Surrogate-model predictions

compound & symmetry & system & theory & remark & result \\
\hline
HfZrO4 & Pc & extra, interstitial C atom paired with a F interstitial, an ordered alloy & ML-predicted HSE06 & shallow levels aren't counted & ε(-1/-3) − E_V 3.83 eV \\
wurtzite AlN & - & Na_Al-Te_N pair & ML-predicted HSE06 & shallow levels aren't counted & thermodynamic +2/+1 level above the valence band 1.14 eV \\
bixbyite In2O3 & Ia-3 & nearest-neighbor pair of a Co atom at an interstitial site and Zn substituting for In & ML-estimated HSE06 & shallow levels aren't counted & energy of the +2/+1 transition above the valence band top 1.15 eV \\
bulk 2H-WS2 & - & C_W-La_W pair & ML-estimated HSE06 & shallow levels aren't counted & location of ε(-2/-3) above the valence band edge 1.35 eV \\
C & Fd-3m & Li_i defect immediately neighbouring Pd substituting for C & ML-HSE06 & shallow levels aren't counted & transition level above valence band (0/-1) 3.06 eV \\
diamond cubic Si & - & Ag on Si's site next to interstitial Co & surrogate HSE06 & shallow levels aren't counted & E(0/-1) − E_VBM 0.8 eV \\
hexagonal La2O3 & P-3m1 & interstitial Fe next to interstitial H & estimated HSE06 & shallow levels aren't counted & (+2/+1) level measured from the valence band maximum 3.01 eV \\
β-Ga2O3 & - & single Cu atom replacing Ga and F occupying one O site side by side & estimated HSE06 & shallow levels aren't counted & location of ε(+1/0) above the valence band edge 1.19 eV \\
monoclinic ZrO2 & - & F on O's site next to interstitial Cu & ML-HSE06 & shallow levels aren't counted & 0/-1 ionization level above the VBM 5.16 eV \\
β-Si3N4 & - & single Ge atom replacing Si adjacent to one Be atom in place of a host Si atom & surrogate HSE06 & shallow levels aren't counted & thermodynamic -2/-4 level above the valence band 5.49 eV \\
sinoite (Si2N2O) & - & complex of interstitial Cr and interstitial Cu & ML-HSE06 & shallow levels aren't counted & E(+3/+2) − E_VBM 0.47 eV \\
monoclinic HfO2 & - & Fe atom at an interstitial site next to a N_i interstitial & surrogate HSE06 & shallow levels aren't counted & ε(+3/+2) − E_V 1.83 eV \\
α-quartz SiO2 & - & complex of I substituting for O and a H atom at an interstitial site & ML-HSE06 & shallow levels aren't counted & transition level for +2/0 relative to the VBM 3.57 eV \\
α-Al2O3 & R-3c & nearest-neighbour configuration of Na at a site normally held by Al and the Zr-on-Al substitution & estimated HSE06 & shallow levels aren't counted & position of the 0/-1 level above the VBM 1.14 eV \\
zinc-blende AlAs & - & Al monovacancy immediately neighbouring I substituting for As & ML-HSE06 & shallow levels aren't counted & 0/-1 thermodynamic level (from VBM) 0.75 eV \\
rhombohedral LaAlO3 & - & La on O's site next to Y on Al's site & surrogate HSE06 & shallow levels aren't counted & thermodynamic +6/+5 level above the valence band 0.02 eV \\